non-crystalline Si–B–Zr–O (27.2 at.% Si, 4.1 at.% B, 2.7 at.% Zr and 66 at.% O) by ML-r²SCAN with HSE06's shift (remark: a learned potential made the glass; this method failed a lab check) -> predicted Tauc gap 6.36 eV
non-crystalline ZnSeS (atomic ratio Zn:Se:S = 33:28:39) by ML-r²SCAN with HSE06's shift (remark: a learned potential made the glass; this method failed a lab check) -> predicted Tauc gap 2.17 eV
amorphous Te75Sr21Zr4 oxide by ML-r²SCAN with HSE06's shift (remark: a learned potential made the glass; this method failed a lab check) -> predicted Tauc gap 3.73 eV
amorphous As6Ta66S28 by ML-r²SCAN with HSE06's shift (remark: a learned potential made the glass; this method failed a lab check) -> predicted Tauc gap 2.80 eV
non-crystalline Ta–Nb–Bi–O (15.9 at.% Ta, 9.3 at.% Nb, 4.8 at.% Bi and 70.1 at.% O) by ML-r²SCAN with HSE06's shift (remark: a learned potential made the glass; this method failed a lab check) -> predicted Tauc gap 4.21 eV
non-crystalline Y–Bi–O (22.8 at.% Y, 17.2 at.% Bi and 60 at.% O) by ML-r²SCAN with HSE06's shift (remark: a learned potential made the glass; this method failed a lab check) -> predicted Tauc gap 3.41 eV
non-crystalline BiGeSb (atomic ratio Bi:Ge:Sb = 46:19:35) by ML-r²SCAN with HSE06's shift (remark: a learned potential made the glass; this method failed a lab check) -> predicted Tauc gap 0.43 eV
amorphous Ti62Hf25Si13 oxide by ML-r²SCAN with HSE06's shift (remark: a learned potential made the glass; this method failed a lab check) -> predicted Tauc gap 4.18 eV
amorphous Ge58Ta42 oxide by ML-r²SCAN with HSE06's shift (remark: a learned potential made the glass; this method failed a lab check) -> predicted Tauc gap 5.01 eV
non-crystalline SrGeSiSe (atomic ratio Sr:Ge:Si:Se = 16:32:18:34) by ML-r²SCAN with HSE06's shift (remark: a learned potential made the glass; this method failed a lab check) -> predicted Tauc gap 1.22 eV
non-crystalline Ti–Ge–O–N (38.3 at.% Ti, 2 at.% Ge, 17.9 at.% O and 41.8 at.% N) by ML-r²SCAN with HSE06's shift (remark: a learned potential made the glass; this method failed a lab check) -> predicted Tauc gap 2.78 eV
amorphous Ge54S29Se17 by ML-r²SCAN with HSE06's shift (remark: a learned potential made the glass; this method failed a lab check) -> predicted Tauc gap 0.75 eV
non-crystalline Hf–B–O–N (24.4 at.% Hf, 13.8 at.% B, 46.3 at.% O and 15.4 at.% N) by ML-r²SCAN with HSE06's shift (remark: a learned potential made the glass; this method failed a lab check) -> predicted Tauc gap 4.14 eV
non-crystalline ZrTeSe (atomic ratio Zr:Te:Se = 33:60:7) by ML-r²SCAN with HSE06's shift (remark: a learned potential made the glass; this method failed a lab check) -> predicted Tauc gap 1.27 eV
amorphous Si70Fe30 oxynitride with 64% N by ML-r²SCAN with HSE06's shift (remark: a learned potential made the glass; this method failed a lab check) -> predicted Tauc gap 3.75 eV
amorphous Hf54Mg46 oxide by ML-r²SCAN with HSE06's shift (remark: a learned potential made the glass; this method failed a lab check) -> predicted Tauc gap 5.57 eV